Neural-network predictions for real and hypothetical materials (not calculations):

stack of two BaSb₂F₁₂ monolayers by ML-r2SCAN+rVV10 (remark: this method failed a lab check) -> work of separation 0.284 J/m²
bilayer V2SiCl4 by ML-r2SCAN+rVV10 (remark: this method failed a lab check) -> work of separation 0.208 J/m²
bilayer CuS2Br by ML-r2SCAN+rVV10 (remark: this method failed a lab check) -> work of separation 0.271 J/m²
stack of two VF₄ monolayers by ML-r2SCAN+rVV10 (remark: this method failed a lab check) -> work of separation 0.268 J/m²
stack of two CrI₃ monolayers by ML-r2SCAN+rVV10 (remark: this method failed a lab check) -> work of separation 0.212 J/m²
stack of two MgTiSe₃ monolayers by ML-r2SCAN+rVV10 (remark: this method failed a lab check) -> work of separation 0.308 J/m²
stack of two Hf₅As₂Te₄ monolayers by ML-r2SCAN+rVV10 (remark: this method failed a lab check) -> work of separation 0.381 J/m²
stack of two CoPtTe₄ monolayers by ML-r2SCAN+rVV10 (remark: this method failed a lab check) -> work of separation 0.720 J/m²
stack of two SrB₂Se₆ monolayers by ML-r2SCAN+rVV10 (remark: this method failed a lab check) -> work of separation 0.353 J/m²
stack of two SrHI monolayers by ML-r2SCAN+rVV10 (remark: this method failed a lab check) -> work of separation 0.251 J/m²
bilayer MnNbS3 by ML-r2SCAN+rVV10 (remark: this method failed a lab check) -> work of separation 0.355 J/m²
stack of two CoSe monolayers by ML-r2SCAN+rVV10 (remark: this method failed a lab check) -> work of separation 0.380 J/m²
bilayer SnTeS3 by ML-r2SCAN+rVV10 (remark: this method failed a lab check) -> work of separation 0.290 J/m²
bilayer TiBr2 by ML-r2SCAN+rVV10 (remark: this method failed a lab check) -> work of separation 0.201 J/m²
bilayer WNCl3 by ML-r2SCAN+rVV10 (remark: this method failed a lab check) -> work of separation 0.181 J/m²
stack of two In₂PdSe₄ monolayers by ML-r2SCAN+rVV10 (remark: this method failed a lab check) -> work of separation 0.348 J/m²